Neither calculated nor measured, every value below is a machine-learned model's estimate of what the named method would find. Some random noise has been added.

Next is interstitial Zr at an interface site in the TaGe2 (CrSi2 type)/Si (100) stack (remark: an idealized interface), where ML-predicted r²SCAN puts the bulk-to-interface segregation energy at -2.04 eV.
This section concerns As at a site normally held by Si at an interface site in the Nb3Pt/Si (110) stack (remark: an idealized interface), whose interface segregation energy (lowest-energy interface site minus semiconductor bulk site) in ML-predicted r²SCAN is -1.0 eV.
Method: ML-predicted r²SCAN; property: interfacial dopant segregation energy; structure: S substituting for Si at the plane of contact between YSb (rock salt) and Si (100) (remark: an idealized interface); value: -3.0 eV.
Modelling an interface between Zr3In (relaxed from COD 1539279) and Si (100) containing a substitutional In atom (remark: an idealized interface) with ML-predicted r²SCAN, one finds that the segregation energy (minimum dopant energy over interface sites minus its energy within the semiconductor) is -1.7 eV.
The value we adopt for the ML-predicted r²SCAN interface segregation energy of the Ga/SiGe (100) interface with one Nb atom in an interstitial position (remark: an idealized interface) is -1.76 eV.
